Estimates from a network trained on simulations for materials that may not exist (not calculations).

crystal; space group; system; method; remark; result
Ga0.3125In0.6875P–Al0.875In0.125As heterointerface, pseudomorphic on In0.0625Ga0.9375As(001); -; -; ML-HSE06+SOC; this method failed a lab check; hole barrier from the first layer into the second 0.01 eV
BaBi4O7; C2/c, monoclinic; substitutional Fe impurity at the Bi site (FeBi); ML-r2SCAN with HSE06 band edges; further charges may be stable; transition level above valence band (0/-1) 2.47 eV